Values estimated by a neural network for materials that may not exist:

crystal; functional; grain-boundary segregation free energy ΔG_seg [eV]
Ir in Al at 650 K; ML-DFT-r2SCAN; -0.63
Ga solute in Pt at 650 K; ML-DFT-r2SCAN; -0.10
Al in W at 750 K; ML-DFT-r2SCAN; -0.54
Tl solute in Ag at 600 K; ML-DFT-r2SCAN; -0.24
Mg solute in Co at 850 K; ML-DFT-r2SCAN; -0.51
V in Al at 900 K; ML-DFT-r2SCAN; -0.21
Tc in Ni at 800 K; ML-DFT-r2SCAN; -0.22
Br solute in Pt at 600 K; ML-DFT-r2SCAN; -0.99
Zn in Au at 900 K; ML-DFT-r2SCAN; -0.19
Ba in Cu at 850 K; ML-DFT-r2SCAN; -2.26
Mn solute in Ta at 450 K; ML-DFT-r2SCAN; -0.71
In in Cu at 850 K; ML-DFT-r2SCAN; -0.54
Se solute in Ru at 600 K; ML-DFT-r2SCAN; -1.23
Hg in Rh at 600 K; ML-DFT-r2SCAN; -0.71
Sn solute in Cu at 800 K; ML-DFT-r2SCAN; -0.60
Ir in Mo at 800 K; ML-DFT-r2SCAN; -1.25
Hf solute in Ta at 450 K; ML-DFT-r2SCAN; -0.46
Tl solute in Au at 600 K; ML-DFT-r2SCAN; -0.38
Nb solute in Ni at 500 K; ML-DFT-r2SCAN; -0.62
Zn solute in Au at 550 K; ML-DFT-r2SCAN; -0.18
H solute in Al at 450 K; ML-DFT-r2SCAN; -0.21
calcium in hexagonal close-packed cobalt at 750 K; ML-DFT-r2SCAN; -1.35
Au solute in Al at 900 K; ML-DFT-r2SCAN; -0.43
Re solute in Ni at 900 K; ML-DFT-r2SCAN; -0.16
Mn solute in Cu at 700 K; ML-DFT-r2SCAN; -0.23
Fe solute in Ag at 650 K; ML-DFT-r2SCAN; -0.10
Tl solute in W at 600 K; ML-DFT-r2SCAN; -1.89
Au solute in Cu at 550 K; ML-DFT-r2SCAN; -0.33
Nb solute in Mo at 800 K; ML-DFT-r2SCAN; -0.11
S solute in Cu at 500 K; ML-DFT-r2SCAN; -1.00
Ga solute in Cu at 450 K; ML-DFT-r2SCAN; -0.23
O in Cu at 500 K; ML-DFT-r2SCAN; -0.87